Learned estimates of DFT results for real and hypothetical materials (not calculations):

ML-r2SCAN+rVV10, without spin-orbit coupling, over all directions run on zirconium tin oxide ZrSnO₃ in #38 finished: average electron effective mass = 0.53 mₑ